Machine-learning estimates, not calculations

compound; case; method; remark; -2/-3 level below the conduction band minimum [eV]
monoclinic ZrO2; nearest-neighbor pair of Ti in place of one Zr atom and a Ba_Zr substitution; ML-estimated HSE06; shallow levels aren't counted; 0.83